Surrogate-model predictions

crystal  space group  system  method  result
wurtzite gallium mononitride  -  silicon–chlorine defect pair (Si_Ga–Cl_i)  estimated hybrid DFT (HSE06)  binding energy Eb ((Si_Ga-Cl_i) (q = +2) from Si_Ga (q = +1) + Cl_i (q = +1), positive if bound) -0.36 eV
3C-carborundum  No. 216  sulfur–manganese defect pair (S_Si–Mn_i)  ML-estimated hybrid DFT (HSE06)  binding energy Eb ((S_Si-Mn_i) (q = +2) from S_Si (q = +2) + Mn_i (q = 0), positive if bound) 0.48 eV
tetragonal rutile tin(IV) oxide  -  lithium–sulfur defect pair (Li_Sn–S_O)  ML-predicted hybrid DFT (HSE06)  binding energy Eb ((Li_Sn-S_O) (q = +2) from Li_Sn (q = 0) + S_O (q = +2), positive if bound) 5.52 eV
hafnium zirconate (HfZrO4)  No. 7  lanthanum–manganese defect pair (La_Hf–Mn_Zr), ordered arrangement of the alloy atoms  ML-hybrid DFT (HSE06)  binding energy Eb ((La_Hf-Mn_Zr) (q = -1) from La_Hf (q = -1) + Mn_Zr (q = 0), positive if bound) 0.22 eV